Rb2BaSc2Al2S8 in P1 | ML-DFT-r2SCAN | electronic dielectric permittivity εel (r2SCAN meta-GGA) 4.44
YGaO₃ in P3c1 | ML-DFT-r2SCAN | electronic dielectric permittivity εel (r2SCAN meta-GGA) 4.01
FrRbSr₂B₆H₂₄ in Pna2₁ | ML-DFT-HSE06 | ion-clamped dielectric constant 2.48
Ca3Hf4Cu3Bi3Se19 in P2/c | ML-DFT-r2SCAN | electronic dielectric permittivity εel (r2SCAN meta-GGA) 11.1
LiScTeSe in P3m1 | ML-r2SCAN and r2SCAN+rVV10 | ion-clamped dielectric constant 7.01
CdGe₃P₄ in I-42d | ML-r2SCANh | ion-clamped dielectric constant 11.7
MgO₃ in Aea2 | ML-DFT-r2SCAN | electronic dielectric permittivity εel (r2SCAN meta-GGA) 2.69
RbY(SeO₃)Br₂ in P-1 | ML-DFT-r2SCAN | ion-clamped dielectric constant 2.87
BaHf₂Mg₃Cd₄Se₁₄ in P-1 | ML-DFT-r2SCAN | ion-clamped dielectric constant 7.32
C₉H₆F₃NOS in P2₁ | ML-DFT-r2SCAN | electronic dielectric permittivity εel (r2SCAN meta-GGA) 2.75
Ti₂TeSe₆ in C2/m | ML-r2SCAN and r2SCAN+rVV10 | ion-clamped dielectric constant 19.3
Na₂Y₆HfSiS₁₄ in P2₁/m | ML-DFT-HSE06 | ion-clamped dielectric constant 5.32
Y₁₁Ta₅O₂₈ in C2/m | ML-DFT-r2SCAN | ion-clamped dielectric constant 4.83
Cd2ZnYGaSb2Po2S in Cm | ML-DFT-r2SCAN | electronic dielectric permittivity εel (r2SCAN meta-GGA) 13.6
Cd₆Te₅S in P-42₁m | ML-DFT-r2SCAN | electronic dielectric permittivity εel (r2SCAN meta-GGA) 7.21
GdMg₃O₆ in C2/m | ML-DFT-r2SCAN | electronic dielectric permittivity εel (r2SCAN meta-GGA) 3.73
Ca₂₃PdZr₄O₃₂ in Cmmm | ML-DFT-r2SCAN | electronic dielectric permittivity εel (r2SCAN meta-GGA) 3.60
zirconium selenite (Zr(SeO₃)₂) in P2₁/c | ML-DFT-r2SCAN | ion-clamped dielectric constant 3.56
Sr₅Si₂N₆ in P2₁2₁2₁ | ML-DFT-r2SCAN | electronic dielectric permittivity εel (r2SCAN meta-GGA) 5.00
Lu₂Ti₃B₄As₆O₃₀ in P-1 | ML-DFT-r2SCAN | ion-clamped dielectric constant 3.63
YAsSe₄ in R-3 | ML-r2SCAN and r2SCAN+rVV10 | ion-clamped dielectric constant 6.71
Ga2YMoO6 in P-1 | ML-r2SCAN+U and HSE06 | ion-clamped dielectric constant 4.05
CsGaSiO₄ in P6₃ | ML-DFT-HSE06 | ion-clamped dielectric constant 2.60
Cs₃SbF₈ in P6₃mc | ML-DFT-HSE06 | ion-clamped dielectric constant 2.08